Machine-learning estimates, not calculations

- α-Li3N(10-10) on top of cubic aluminum arsenide (110): ML-estimated r²SCAN+rVV10 work per unit area to separate the interface into two free surfaces 1.53 J m-2
- rhombohedral Bi3Se4(0001) on top of stannite-type silver zinc tin sulfide (001): ML-estimated r²SCAN+rVV10 (remark: this method failed a lab check: work of separation) work per unit area to separate the interface into two free surfaces 0.35 J m-2